A fitted model's guesses for known or invented materials (not simulated directly)

Formula, Symmetry, System, Method, Remark, (0/-) charge transition level above the VBM [eV]
SrBe2N2, I4/mcm, Li on Sr's site, ML-r²SCAN with HSE06 band edges, further charges may be stable, 0.5
ZnAs, Pbca, W on As's site, ML-r²SCAN with HSE06 band edges, further charges may be stable, 0.4
Na2Zr3Cd4O11, P4/nbm, Cr-for-Zr substitution, ML-HSE06 hybrid DFT, further charges may be stable, 1.9
Ag4CdGe2S7, Cc, Co on Cd's site, ML-r²SCAN with HSE06 band edges, further charges may be stable, 1.7
GeSeO, P2_1/c, missing O atom, ML-DD-RSH-CAM, further charges may be stable, 3.2
ThO2, P-3m1, N on O's site, ML-HSE06 hybrid DFT, further charges may be stable, 2.2
ZnCdP4O12, Cm, N-for-O substitution, ML-r2SCAN meta-GGA, further charges may be stable, 2.1
TlGeS2, Pnma, F-for-S substitution, ML-r²SCAN+rVV10 with HSE06 band edges, further charges may be stable, 1.4
BaSr3F8, Pm-3m, Co-for-Sr substitution, ML-DD-RSH-CAM, further charges may be stable, 9.3
Cu3NbSe2S2, Cmm2, W-for-Nb substitution, ML-DD-RSH-CAM, further charges may be stable, 2.6
Sc6Sb2PtSe9S4, Pmn2_1, Ni-for-Pt substitution, ML-r²SCAN+rVV10 with HSE06 band edges, further charges may be stable, 0.9
MgThSe3, Cmcm, Nb-for-Th substitution, ML-HSE06 hybrid DFT, further charges may be stable, 1.2
CuMg2InS4, I-42m, Sn-for-In substitution, ML-HSE06 hybrid DFT, further charges may be stable, 2.0
NbO(AsO4), P4/n, interstitial H, ML-HSE06 hybrid DFT, further charges may be stable, 4.2
Sr7Zr(BO3)6, R-3, Nb-for-Zr substitution, ML-HSE06 hybrid DFT, further charges may be stable, 4.2
Hf2(SiN2)N2, P-3m1, interstitial Hf, ML-r²SCAN with HSE06 band edges, further charges may be stable, 2.6
K2ZrSi3Te9, P6_3/m, missing Te atom, ML-DD-RSH-CAM, further charges may be stable, 1.6
Mg2Ge2As3P, C2, B-for-Ge substitution, ML-HSE06 hybrid DFT, further charges may be stable, 0.0
MgTe2O5, Pbcn, N-for-Te substitution, ML-r²SCAN with HSE06 band edges, further charges may be stable, 0.7
Sr2SnO4, I4/mmm, Li-for-Sr substitution, ML-DD-RSH-CAM, further charges may be stable, 2.2
KSb, P2_1/c, N-for-Sb substitution, ML-HSE06 hybrid DFT, further charges may be stable, 1.2
Cu2Ga2Se3S, C2, Zn-for-Ga substitution, ML-HSE06 hybrid DFT, further charges may be stable, 0.0
Ge3O4, P4_2/mbc, C-for-O substitution, ML-HSE06 hybrid DFT, further charges may be stable, 0.9
CsTbZnSe3, Cmcm, Cs vacancy, ML-r²SCAN+rVV10 with HSE06 band edges, further charges may be stable; 4f levels left out, 0.2
Ba3P2Se8, P2_1/c, K-for-Ba substitution, ML-DD-RSH-CAM, further charges may be stable, 0.3
ZnCdS2, P3m1, Cd-on-S antisite, ML-HSE06 hybrid DFT, further charges may be stable, 2.6
BiF5, I4/m, Zr on Bi's site, ML-HSE06 hybrid DFT, further charges may be stable, 2.6
Sc2Mo4O15, P21/c, N on O's site, ML-HSE06 hybrid DFT, further charges may be stable, 2.3
Ca8Cu3Ag2Hg6P11, P4mm, Li on Ca's site, ML-HSE06 hybrid DFT, further charges may be stable, 0.0
InGaP2, R3m, P vacancy, ML-r²SCAN with HSE06 band edges, further charges may be stable, 1.0
Ga4GeO8, C2/m, N-for-O substitution, ML-HSE06 hybrid DFT, further charges may be stable, 2.3
SrCa4S8, Pbcn, Se-for-S substitution, ML-HSE06 hybrid DFT, further charges may be stable, 2.3